# Estimates from a network trained on simulations for materials that may not exist

Within ML-r2SCAN+rVV10 with HSE06 band edges, the Ba(110)–CaZrO3(001) interface is found to have a φBn of 0.71 eV.
Within ML-r2SCAN+rVV10 with HSE06 band edges, the CuZn(110)–AlF3(10−10) interface is found to have a φBn of 2.45 eV.
Within ML-r2SCAN+rVV10 with HSE06 band edges, the TiAl(101)–NaCl(001) interface is found to have a φBn of 2.16 eV.
Within ML-r2SCAN+rVV10 with HSE06 band edges, In(101) on PbF2(110) (fluorite structure) is found to have a φBn of 1.96 eV.
the Pt(111)–BaF2(111) interface was studied in ML-r2SCAN+rVV10 with HSE06 band edges, where its φBn equals 4.64 eV.
Fe(110) on MgO(110) (rock salt structure) was studied in ML-r2SCAN+rVV10 with HSE06 band edges, where its φBn equals 2.78 eV.
Within ML-r2SCAN+rVV10 with HSE06 band edges, the W(110)–SrO-ended SrTiO3(001) interface is found to have a φBn of 0.05 eV.
Within ML-r2SCAN+rVV10 with HSE06 band edges, the Ru(0001)–LiGaO2(010) interface is found to have a φBn of 1.63 eV.
Within ML-r2SCAN+rVV10 with HSE06 band edges, the Ru(0001)–LaOCl(001) interface is found to have a φBn of 1.78 eV.
the Cu(111)–YPO4(100) interface was studied in ML-r2SCAN+rVV10 with HSE06 band edges, where its φBn equals 3.64 eV.
Cd(0001) on Sc2O3(110) (bixbyite structure) was studied in ML-r2SCAN+rVV10 with HSE06 band edges, where its φBn equals 2.18 eV.
the TiN(001)–ThO2(110) interface was studied in ML-r2SCAN+rVV10 with HSE06 band edges, where its φBn equals 2.13 eV.